Approximate values from a learned model for known or invented materials (not first-principles results).

## glassy (SnO<sub>2</sub>)<sub>0.667</sub>(Al<sub>2</sub>O<sub>3</sub>)<sub>0.333</sub>
ML-r2SCAN+rVV10 results
remark: a learned potential made the glass
density: 5.2 g/cm³

## glassy (In<sub>2</sub>O<sub>3</sub>)<sub>0.515</sub>(SiO<sub>2</sub>)<sub>0.379</sub>(HfO<sub>2</sub>)<sub>0.106</sub>
ML-r2SCAN+rVV10 results
remark: a learned potential made the glass
density: 6.0 g/cm³

## glassy Al<sub>0.49</sub>Si<sub>0.45</sub>Y<sub>0.06</sub>O<sub>1.276</sub>N<sub>0.299</sub>
ML-r2SCAN+rVV10 results
remark: a learned potential made the glass
density: 3.0 g/cm³

## amorphous Zn34Sn23Al23P20 oxide
ML-r2SCAN+rVV10 results
remark: a learned potential made the glass
density: 4.6 g/cm³

## glassy In<sub>10</sub>Ge<sub>15</sub>Se<sub>75</sub>
ML-r2SCAN+rVV10 results
remark: a learned potential made the glass
density: 4.5 g/cm³

## melt-quenched amorphous Nb<sub>46</sub>Fe<sub>37</sub>Mo<sub>17</sub>
ML-DFT (r2SCAN) results
remark: a learned potential made the glass
density: 8.5 g/cm³

## glassy (SiO<sub>2</sub>)<sub>0.75</sub>(B<sub>2</sub>O<sub>3</sub>)<sub>0.074</sub>(Al<sub>2</sub>O<sub>3</sub>)<sub>0.062</sub>(ZrO<sub>2</sub>)<sub>0.114</sub>
ML-r2SCAN+rVV10 results
remark: a learned potential made the glass
density: 2.5 g/cm³

## glassy (Nb<sub>2</sub>O<sub>5</sub>)<sub>0.389</sub>(PbO)<sub>0.611</sub>
ML-r2SCAN+rVV10 results
remark: a learned potential made the glass
density: 6.2 g/cm³

## glassy (HfO<sub>2</sub>)<sub>0.843</sub>(WO<sub>3</sub>)<sub>0.112</sub>(La<sub>2</sub>O<sub>3</sub>)<sub>0.015</sub>(TiO<sub>2</sub>)<sub>0.03</sub>
ML-r2SCAN+rVV10 results
remark: a learned potential made the glass
density: 8.7 g/cm³

## glassy (SnO<sub>2</sub>)<sub>0.61</sub>(WO<sub>3</sub>)<sub>0.35</sub>(ZnO)<sub>0.04</sub>
ML-r2SCAN+rVV10 results
remark: a learned potential made the glass
density: 6.4 g/cm³

## amorphous Fe56B29Co15
ML-DFT (r2SCAN) results
remark: a learned potential made the glass
density: 7.4 g/cm³

## melt-quenched amorphous Fe<sub>49</sub>W<sub>33</sub>Hf<sub>18</sub>
ML-DFT (r2SCAN) results
remark: a learned potential made the glass
density: 13.5 g/cm³

## amorphous Fe52Zr38Sc10
ML-DFT (r2SCAN) results
remark: a learned potential made the glass
density: 6.6 g/cm³

## glassy (Ga<sub>2</sub>O<sub>3</sub>)<sub>0.246</sub>(In<sub>2</sub>O<sub>3</sub>)<sub>0.246</sub>(SnO<sub>2</sub>)<sub>0.269</sub>(GeO<sub>2</sub>)<sub>0.239</sub>
ML-r2SCAN+rVV10 results
remark: a learned potential made the glass
density: 6.0 g/cm³

## amorphous B68Co32 oxide
ML-r2SCAN+rVV10 results
remark: a learned potential made the glass
density: 2.9 g/cm³

## melt-quenched amorphous Zr<sub>46</sub>Nb<sub>31</sub>Y<sub>9</sub>Si<sub>14</sub>
ML-DFT (r2SCAN) results
remark: a learned potential made the glass
density: 6.5 g/cm³